ML-DFT-HSE06 gives interstitial Te in K2TeO2 [Immm] (remark: further charges may be stable) a transition level ε(0/-) measured from the VBM of 2.0 eV.

ML-r²SCAN+rVV10 gives a dilute Cr solute in Bi [R-3m] a heat of solution ΔH_sol from the pure element of 1.6 eV.

ML-r²SCAN with hybrid band edges gives gallium nitride with an amorphous Mg0.7Zr0.3Te1.3 overlayer (remark: a learned potential made the glass; this method failed a lab check) a conduction band lineup (insulator measured from the semiconductor) of 1.1 eV.

ML-DFT-r2SCAN predicts that amorphous SiO2/HfO2 with an oxide layer of 75% Tc and 25% In (remark: a learned potential made the glass; this method failed a lab check; the HfO2 is largely crystalline) has a Vth change of -0.18 V.

an ML model of a learned potential gives amorphous Ge42Te35Se23 a density ρ of 5.0 g/cm3.

ML-DFT-r2SCAN predicts that KMgPO4·H2O [Pmn21] has a G-modulus of 32 GPa.

ML-DFT-HSE06 predicts that PdSn2 [Fm-3m, no. 225] has an estimated electronic band gap of 0.0 eV.

ML-DFT-r2SCAN predicts that the manganese monosilicide/cadmium telluride (001) interface has an interface energy of 2.1 J/m2.

ML-r²SCAN+U gives MgInF5 [C2/c, no. 15] (remark: without LO-TO splitting) a top zone-centre optical mode of 611 cm⁻¹.

ML-DFT-r2SCAN predicts that K3Rh2IrSe6 [C2/m, no. 12] has a CBM effective mass of 0.5 mₑ.

ML-r²SCAN+rVV10 gives I-42d cadmium germanium arsenide (101) covered by Fm-3m aluminum(111) (remark: this method failed a lab check) an ideal work of separation of 1.0 J/m2.

ML-r²SCAN with HSE06's shift gives amorphous Si14Se46Te40 (remark: a learned potential made the glass; this method failed a lab check) an estimated Tauc-plot optical bandgap of 0.9 eV.